Approximate values: calculated results with some random noise added.

For the top of the highest hop in which the guest moves for diffusion of the Mg_Nb-V_Nb complex in niobium metal, the approximate DFT-r2SCAN value is 0.33 eV.
For diffusion of the Ga_Sn-V_Sn complex in rutile stannic oxide (q=-5) (remark: r2SCAN's barrier changed by -0.32 eV from the smaller supercell to the larger, so it may not be converged in the cell's size; The guest and the vacancy have formal charges of one sign, so they may repel, and be kept together only by the definition), approximate DFT-HSE06 gives the top of the highest hop in which the guest moves as about 1.45 eV.
As for Ga migration by the vacancy mechanism in YOF (R-3m, rhombohedral, on Y's site, paired with a vacancy of Y, charge -3), the top of the highest hop in which the guest moves with approximate DFT-HSE06 comes out at 2.24 eV.
The approximate DFT-r2SCAN number for the top of the highest hop in which the guest moves of diffusion of the La_Y-V_Y complex in bixbyite yttrium(III) oxide (q=-3) is about 2.14 eV.
The approximate DFT-r2SCAN result for the top of the highest hop in which the guest moves of Ta migration by the vacancy mechanism in ZrN (Fm-3m, rock-salt, on Zr's site, paired with a vacancy of Zr) is 4.20 eV.
Q: What is the approximate DFT-HSE06 top of the highest hop in which the guest moves for diffusion of the Ge_Al-V_Al complex in corundum aluminium oxide (q=-2)? A: 2.21 eV.
Density functional theory with approximate DFT-r2SCAN puts the top of the highest hop in which the guest moves for P migration by the vacancy mechanism in Ge (Fd-3m, diamond-cubic, on Ge's site, paired with a vacancy of Ge, charge -1) (remark: At the lowest form or the saddle a carrier is only weakly bound, and spreads over much of the supercell) at 1.43 eV.
Here the top of the highest hop in which the guest moves for diffusion of the Ga_Sc-V_Sc complex in bixbyite scandium(III) oxide (q=-3) is given by approximate DFT-r2SCAN as 1.29 eV.
This section concerns diffusion of the F_O-V_O complex in rhombohedral lithium metatantalate (q=+3) (remark: The guest and the vacancy have formal charges of one sign, so they may repel, and be kept together only by the definition), whose top of the highest hop in which the guest moves in approximate DFT-r2SCAN is about 1.62 eV.
This section concerns Ti migration by the vacancy mechanism in HfO2 (P21/c, monoclinic, on Hf's site, paired with a vacancy of Hf, charge -4), whose top of the highest hop in which the guest moves in approximate DFT-HSE06 is about 2.52 eV.
In the case of Al migration by the vacancy mechanism in ZnTe (F-43m, zinc-blende, on Zn's site, paired with a vacancy of Zn, charge -1), the top of the highest hop in which the guest moves from approximate DFT-HSE06 is 2.1 eV.
In approximate DFT-r2SCAN, the top of the highest hop in which the guest moves associated with diffusion of the Ge_Si-V_Si complex in 3C-carborundum (q=0, unpaired electrons: 2) is 4.31 eV.
Next is diffusion of the Ge_Ga-V_Ga complex in gallium(III) arsenide (q=-2), where approximate DFT-HSE06 puts the top of the highest hop in which the guest moves at about 2.05 eV.
Approximate DFT-r2SCAN | Ca migration by the vacancy mechanism in GaN (P63mc, wurtzite, on Ga's site, paired with a vacancy of Ga, charge -4) (remark: The guest and the vacancy have formal charges of one sign, so they may repel, and be kept together only by the definition) | top of the highest hop in which the guest moves | 0.42 eV
